Predictions of a model fitted to DFT for real and hypothetical materials (not simulated directly).

| crystal | space group | case | theory | remark | result |
|---|---|---|---|---|---|
| B8H10Cl2MnN4O2 | C2/c | (010) surface, from the bulk band edges | ML-HSE06 | - | ionization energy 6.36 eV |
| monoclinic CdAg2SiTeS3 | Cm | Sb at the Te position (Sb_Te), in the growth that favours it most | ML-r2SCAN+rVV10 with HSE06 band edges | further charges may be stable | formation energy with Fermi level in mid gap 0.91 eV |
| tetragonal InAu2Lu2(210) surface | P4/mbm | - | an ML model of the study of adsorption in HSE06+D4 (starting from r2SCAN's structures) | - | adsorption energy of COOH by HSE06+D4 -2.23 eV |
| hexagonal BiK2Cs4P | P-6m2 | - | ML-r2SCAN and r2SCAN+rVV10 | - | electronic permittivity 6.67 |
| monoclinic Bi2Ca6AsP | P21/c | Fe at the Ca position (Fe_Ca) | ML-HSE06 | further charges may be stable | transition level above valence band (+1/0) 0.37 eV |
| monoclinic MgV8N5 | C2/m | - | ML-r²SCAN | - | formation energy -1.02 eV per atom |
| amorphous In94Ni6 oxide | - | - | ML-r2SCAN+rVV10 | a learned potential made the glass | density 6.86 g/cm³ |
| orthorhombic Mg2Y2O5 | Pnnm | oxygen–magnesium anti-site defect pair, charge: 0 | ML-r²SCAN | - | energy to exchange two nearby atoms 6.85 eV |
| Y6GaSi2 | P-62m | - | ML-r²SCAN | - | phonon-limited resistivity at 300 K 114 μΩ cm |
| orthorhombic Cu3As (tricopper arsenide) | Cmcm | - | ML-r²SCAN | - | phonon-limited resistivity at 300 K 17.3 μΩ cm |
| monoclinic NbCa7Si2Sb9 | P21/m | - | ML-r²SCAN | without LO-TO splitting | highest zone-center phonon 365 cm⁻¹ |
| orthorhombic ScMg2BiN4 | Pmn21 | - | ML-r²SCAN | - | formation energy -0.71 eV per atom |